Neural-network predictions for materials that may not exist (not first-principles results)

ML-HSE06 + spin-orbit coupling predicts that ZnSe/Si0.25Ge0.75 on Ge(110) (remark: this method failed a lab check) has a conduction band offset Ec(second layer) − Ec(first layer) of -0.05 eV.
ML-HSE06 + spin-orbit coupling gives the junction between In0.75Ga0.25As0.8125P0.1875 and In0.5625Al0.1875Ga0.25As, (001) orientation, at the in-plane lattice constant of InP (remark: this method failed a lab check) a conduction band offset Ec(second layer) − Ec(first layer) of 0.19 eV.
ML-HSE06 + spin-orbit coupling predicts that the junction between InxGa1−xAs (x = 0.0625) and In0.125Al0.875As0.125P0.875, (001) orientation, at the in-plane lattice constant of AlAs (remark: this method failed a lab check) has a conduction band offset Ec(second layer) − Ec(first layer) of -0.04 eV.
ML-HSE06 + spin-orbit coupling predicts that the junction between AlxGa1−xAs (x = 0.1875) and Hg0.375Zn0.625S0.5Se0.5, (001) orientation, at the in-plane lattice constant of Si0.875Ge0.125 (remark: this method failed a lab check) has a conduction band offset Ec(second layer) − Ec(first layer) of -0.78 eV.
ML-HSE06 + spin-orbit coupling gives the junction between In0.0625Al0.9375As0.0625P0.9375 and AlP1−xSbx (x = 0.375), (001) orientation, at the in-plane lattice constant of In0.125Ga0.875As (remark: this method failed a lab check) a conduction band offset Ec(second layer) − Ec(first layer) of 0.29 eV.
ML-HSE06 + spin-orbit coupling predicts that the junction between In0.25Al0.125Ga0.625As and GaAs1−xPx (x = 0.5), (001) orientation, at the in-plane lattice constant of GaAs (remark: this method failed a lab check) has a conduction band offset Ec(second layer) − Ec(first layer) of 0.38 eV.
ML-HSE06 + spin-orbit coupling gives the junction between Si1−xGex (x = 0.28125) and Si1−xGex (x = 0.90625), (001) orientation, at the in-plane lattice constant of GaAs (remark: this method failed a lab check) a conduction band offset Ec(second layer) − Ec(first layer) of 0.50 eV.
ML-HSE06 + spin-orbit coupling predicts that the junction between InxAl1−xAs (x = 0.1875) and InAs, (001) orientation, at the in-plane lattice constant of GaSb (remark: this method failed a lab check) has a conduction band offset Ec(second layer) − Ec(first layer) of -0.90 eV.
ML-HSE06 + spin-orbit coupling gives In0.3125Al0.6875As/Ge on In0.6875Al0.3125P(001) (remark: this method failed a lab check) a conduction band offset Ec(second layer) − Ec(first layer) of -0.46 eV.
ML-HSE06 + spin-orbit coupling predicts that the junction between AlxGa1−xSb (x = 0.5625) and In0.6875Al0.125Ga0.1875As0.75Sb0.25, (110) orientation, at the in-plane lattice constant of GaSb (remark: this method failed a lab check) has a conduction band offset Ec(second layer) − Ec(first layer) of -1.12 eV.
ML-HSE06 + spin-orbit coupling gives the junction between In0.25Ga0.75As0.1875Sb0.8125 and In0.125Al0.75Ga0.125As0.125Sb0.875, (110) orientation, at the in-plane lattice constant of AlSb (remark: this method failed a lab check) a conduction band offset Ec(second layer) − Ec(first layer) of 0.87 eV.
ML-HSE06 + spin-orbit coupling predicts that the junction between Hg0.5Zn0.3125Mg0.1875Se and ZnSe1−xTex (x = 0.8125), (110) orientation, at the in-plane lattice constant of InP (remark: this method failed a lab check) has a conduction band offset Ec(second layer) − Ec(first layer) of 1.46 eV.
ML-HSE06 + spin-orbit coupling gives the junction between GaAs and InxGa1−xP (x = 0.6875), (001) orientation, at the in-plane lattice constant of In0.25Ga0.75As (remark: this method failed a lab check) a conduction band offset Ec(second layer) − Ec(first layer) of 0.08 eV.
ML-HSE06 + spin-orbit coupling predicts that the junction between HgxMg1−xSe (x = 0.3125) and GaAs1−xSbx (x = 0.8125), (001) orientation, at the in-plane lattice constant of InAs (remark: this method failed a lab check) has a conduction band offset Ec(second layer) − Ec(first layer) of 0.18 eV.
ML-HSE06 + spin-orbit coupling gives the junction between HgxZn1−xS (x = 0.3125) and In0.5Al0.125Ga0.375As0.625P0.375, (001) orientation, at the in-plane lattice constant of InP (remark: this method failed a lab check) a conduction band offset Ec(second layer) − Ec(first layer) of 0.19 eV.
ML-HSE06 + spin-orbit coupling gives the junction between MgS and AlxGa1−xAs (x = 0.1875), (001) orientation, at the in-plane lattice constant of GaAs (remark: this method failed a lab check) a conduction band offset Ec(second layer) − Ec(first layer) of -0.35 eV.